Machine-learning estimates for materials that may not exist (not calculations).

C14N4Cl4F6 (space group P3m1) by ML-r²SCAN → electronic contribution to the dielectric constant from r2SCAN 2.9